Task: estimate the ML-r²SCAN and r²SCAN+rVV10 result for La2Ba3Sb4 in No. 20.
Answer: ωLO,max 156 cm-1

Task: estimate the ML-r²SCAN result for Li4ZrO4 in Cmcm.
Answer: vibrational free energy at 200 K 67.7 meV per atom

Q: What does ML-r²SCAN+U+rVV10 shifted to the HSE06 gap give for V6MnCs2I2Cl16 in No. 139?
A: The lowest photon energy with direct absorption coefficient α_dir ≥ 1 μm⁻¹ is 2.18 eV.

Task: estimate the ML-r²SCAN result for GaIn3Nb2MnHf9 in No. 1.
Answer: spin polarization at EF 0 %

Task: estimate the ML-r²SCAN shifted to the HSE06 gap result for SrO2 (strontium dioxide) in No. 14.
Answer: ideal PCE at 0.5 μm absorber thickness (direct transitions only) 0.0 %

Q: What does ML-r²SCAN give for La2IrMg3Si4 in P-4m2?
A: The E_coh with spin-orbit coupling is 4.32 eV/atom.

Task: estimate the ML-r²SCAN result for Co3Fe3NaAsP3 in No. 187.
Answer: crystal binding energy relative to isolated atoms 4.19 eV/atom

Task: estimate the ML-r²SCAN result for Nb3HfCa4N8 in No. 166.
Answer: resistivity–mean free path product (ρλ) 15.4 ×10⁻¹⁶ Ω m²